Y3CoAg [C2/m] | ML-DFT (r2SCAN) | lowest free-carrier plasma energy: 1.54 eV
YFe3Ni2 [P6/mmm] | ML-DFT (r2SCAN) | lowest free-carrier plasma energy: 4.07 eV
SrCaY2 [Amm2] | ML-DFT (r2SCAN) | lowest free-carrier plasma energy: 0.97 eV
CaTh2Zn2B [R3m] | ML-DFT (r2SCAN) | lowest free-carrier plasma energy: 2.11 eV
La3MnGa5 [P-62m] | ML-DFT (r2SCAN) | lowest free-carrier plasma energy: 1.90 eV
Mg2In4Ga2Pd5 [P-6] | ML-DFT (r2SCAN) | lowest free-carrier plasma energy: 4.31 eV
ScAlCoSi2 [I-4m2] | ML-DFT (r2SCAN) | lowest free-carrier plasma energy: 3.18 eV
RaSrIr4 [C2] | ML-DFT (r2SCAN) | lowest free-carrier plasma energy: 1.55 eV
Ca7Sc14VAu15 [P4/mbm] | ML-DFT (r2SCAN) | lowest free-carrier plasma energy: 1.56 eV
Zr2MgNi2 [Pmna] | ML-DFT (r2SCAN) | lowest free-carrier plasma energy: 2.43 eV
SrPdPtAu3 [P-6m2] | ML-DFT (r2SCAN) | lowest free-carrier plasma energy: 4.33 eV
Sc5Te6 [P-3m1] | ML-DFT (r2SCAN) | lowest free-carrier plasma energy: 1.74 eV